Surrogate-model predictions

With surrogate r2SCAN+rVV10, we obtain for P-4m2 CdZnTe2(001) [zincblende (100)] on I4/mcm KN3(001) an interfacial work of separation of 0.39 J/m2. Calculations on Pt₂B(101̄0) on CaSe(100) with surrogate r2SCAN+rVV10 (remark: this method failed a lab check: work of separation) yield an interfacial work of separation of 0.98 J/m2. Calculations on PtSn₂(111) on Sm₂O₂Te(103) with surrogate r2SCAN+rVV10 (remark: this method failed a lab check: work of separation) yield an interfacial work of separation of 0.71 J/m2. With surrogate r2SCAN+rVV10, we obtain for BaMg₂Sb₂(0001) on GaAs(110) an interfacial work of separation of 0.66 J/m2. With surrogate r2SCAN+rVV10, we obtain for CdCN₂(011̄2) on CaZnF₄(001) an interfacial work of separation of 0.56 J/m2. With surrogate r2SCAN+rVV10, we obtain for ScNi₂(111) on MgO₂H₂(0001) (remark: this method failed a lab check: work of separation) an interfacial work of separation of 1.35 J/m2. With surrogate r2SCAN+rVV10, we obtain for a Tl(0001) coating on BaO-terminated cubic perovskite-structured BaSnO₃(001) (remark: this method failed a lab check: a work of adhesion's change between two substrates) an interfacial work of separation of 0.59 J/m2. With surrogate r2SCAN+rVV10, we obtain for a Nb(110) coating on shcherbinaite-structured V₂O₅(001) (remark: this method failed a lab check: a work of adhesion's change between two substrates) an interfacial work of separation of 3.31 J/m2. Calculations on InGaSb₂(100) [zincblende (110)] on cubic GaN(110) with surrogate r2SCAN+rVV10 yield an interfacial work of separation of 1.14 J/m2. Calculations on Hf₅Te₄(100) on ZrRu(110) with surrogate r2SCAN+rVV10 yield an interfacial work of separation of 1.71 J/m2. With surrogate r2SCAN+rVV10, we obtain for Hf₅Ge₃(0001) on ZnSe(111)A (remark: this method failed a lab check: work of separation) an interfacial work of separation of 2.24 J/m2. Calculations on NbIr₃(110) on bixbyite-type Pr₂O₃(110) with surrogate r2SCAN+rVV10 (remark: this method failed a lab check: work of separation) yield an interfacial work of separation of 2.52 J/m2. With surrogate r2SCAN+rVV10, we obtain for LaTe(100) on MoB(001) an interfacial work of separation of 2.07 J/m2. Calculations on Hf(101̄0) on VH₂(110) with surrogate r2SCAN+rVV10 yield an interfacial work of separation of 3.47 J/m2. With surrogate r2SCAN+rVV10, we obtain for ZnGa₂Te₄(001) on FeAs₂(101) an interfacial work of separation of 1.21 J/m2. With surrogate r2SCAN+rVV10, we obtain for Ru(101̄1) on AlB₂(101̄1) an interfacial work of separation of 4.24 J/m2.